Estimates from a network trained on simulations (not first-principles results)

ML-r2SCAN+rVV10 predicts that 1L-HfSe2 in contact with V (100) has a rigid work of separation of 2.75 J m-2. ML-r2SCAN meta-GGA predicts that Nb2AlC on top of Si (001) has an interfacial energy of 0.64 J m-2. ML-HSE06 hybrid DFT gives Ba2PdO4 [P21/c] an electronic dielectric constant of 4.76. ML-r2SCAN meta-GGA gives a Mo3V/a-HfO2 gate stack, with 2 interfacial O atoms per nm² (remark: a learned potential made the glass; this method failed a lab check) a WF_eff of 3.98 eV. ML-r2SCAN+rVV10 predicts that amorphous In44Ge41Zn15 oxide (remark: a learned potential made the glass) has a mass density (ρ) of 5.71 g/cm^3. an ML model of a dielectric-dependent hybrid + SOC predicts that the KTaO3/Na0.5K0.5TaO3 interface grown on PbSnO3(001) (remark: this method failed a lab check) has a valence-band edge of KTaO3 above that of K0.5Na0.5TaO3 of 0.00 eV. ML-r2SCAN+rVV10 gives RbTaO3 [P4mm] a predicted band gap Eg of 2.47 eV. ML-r2SCAN with HSE06 band edges gives a gadolinium vacancy in rhombohedral Gd3IrO6 [R-3, no. 148] (under the most favorable growth conditions for the defect) (remark: further charges may be stable) an E_form (EF at midgap) of -0.45 eV. ML-r2SCAN meta-GGA predicts that orthorhombic HfAu4Zn5 [P2_12_12_1, no. 19] has a compression modulus of 128 GPa. ML-r2SCAN+rVV10 with HSE06 band edges gives a Cd (0001) (P6_3/mmc) contact on Bi2GeTe4 (0001) (R-3m) (remark: this method failed a lab check) a Schottky barrier height for electrons of -0.61 eV. ML-HSE06 hybrid DFT gives hexagonal Ge4W3N9 [P-6m2, no. 187] a predicted band gap Eg of 0.00 eV. ML-HSE06 hybrid DFT predicts that orthorhombic Nb3Br7 [Cmce, no. 64] has a predicted band gap Eg of 1.32 eV.